A machine-learned model estimated all of the following values to approximate the stated functional; they are not calculations or measurements. Some random noise has been added.

With the ML-HSE06 functional, the trap binding energy (last interstitial only, all species neutral, positive if trapped) for the defect in Ge made by adding an extra Ti atom between lattice sites to a dopant-vacancy complex of composition AsV works out to about 3.0 eV.
The ML-HSE06 value of the interstitial binding energy (relative to the existing neutral cluster and a distant neutral interstitial, positive if bound) for interstitial vanadium held at a vacant site bordered by three P in substitutional positions in Ge (Fd-3m) is about 3.46 eV.
For interstitial Ta directly beside In on the Si sublattice in Si (Fd-3m), the ML-HSE06 pair dissociation energy (energy needed to split the neutral pair into isolated neutral defects) is 1.9 eV.
For a system consisting of a layer of Mo(110) on a substrate of TaN-ended Ta2N(11-21) (ε-Fe2N structure) with B at 1/2 monolayer coverage sandwiched between them (remark: this method has passed no lab check, and failed one on pairs that react), the ML-r2SCAN+rVV10 relaxed separation work (lower of the values for leaving the impurity on the film or on the substrate) is 5.15 J/m2.
Evaluating the interstitial detachment energy (cost of moving the added interstitial far from the cluster, all species neutral) for interstitial Ta attached to a complex of one vacancy and two N on adjoining lattice sites in Ge with ML-HSE06 gives 5.27 eV.
Within ML-HSE06, the binding energy (drop in energy from two distant neutral defects to one neutral pair) for substitutional P and Cu at an interstitial site on neighbouring sites in silicon comes to 0.3 eV.
The ML-r2SCAN value of the segregation energy (final minus initial energy as the dopant leaves the semiconductor interior for the best interface site) for the PtGe2/Si(001) heterointerface hosting an extra Mo atom between lattice sites (remark: an idealized interface) is -1.63 eV.
For reference, the ML-HSE06 incremental binding energy (separate cluster and interstitial minus the combined complex, all neutral) for the vacancy-centred Mg2V cluster in Si after capturing Al at an interstitial site is 3.2 eV.
With exchange and correlation described by ML-r2SCAN+rVV10, the relaxed film-substrate work of separation for the Pt(111)/O-ended PtCoO2(0001) (delafossite structure) junction incorporating H at a dose of 1.3e15 cm^-2 (remark: this method has passed no lab check, and failed one on pairs that react) is 0.9 J/m².
Result for an extra Hf atom on the monolayer next to one Ru atom adsorbed on the sheet in monolayer MoSe2 (remark: all defects neutral), ML-HSE06 level, pairwise binding energy: about 2.1 eV.
The dopant segregation energy (positive if the dopant prefers the semiconductor interior to every interface site) that ML-r2SCAN assigns to substitutional B at the interface of amorphous Al0.9Mg0.1O1.45 on SiGe(001) (remark: an idealized interface; a learned potential made the glass) is -0.3 eV.
In the case of the Zr_i defect at the buried interface of amorphous Ta0.6Si0.4O2.3-covered Si(001) (remark: an idealized interface; a learned potential made the glass), the dopant segregation energy (positive if the dopant prefers the semiconductor interior to every interface site) from ML-r2SCAN is -1.97 eV.
Next is the Ru interstitial attached to the MgV complex in germanium, where ML-HSE06 puts the interstitial detachment energy (cost of moving the added interstitial far from the cluster, all species neutral) at 2.59 eV.
For the complex formed when a single Ru interstitial joins the vacancy-centred Bi4V cluster in silicon, the sequential binding energy (energy with which the preformed neutral cluster holds one further neutral interstitial) at the ML-HSE06 level of theory is 0.8 eV.
According to ML-r2SCAN, the relaxed interfacial work of separation for the Cu(001)-on-SiC(11-20) (4H structure) interface carrying Al at an areal density of 6.5 nm^-2 (remark: not checked against measurements) equals 2.3 J/m2.
We consider a layer of Ta(110) on a substrate of Mn5Si3-type Ti5Si3(10-10) with C at 9.2 atoms per nm² sandwiched between them (remark: not checked against measurements), for which the ML-r2SCAN impurity-modified work of separation is 3.4 J/m2.
Next is the Ge monovacancy immediately neighbouring Ni substituting for Ge in SiGe, ordered as zinc blende (the real alloy is random) (remark: all defects neutral), where ML-HSE06 puts the binding energy at 0.2 eV.
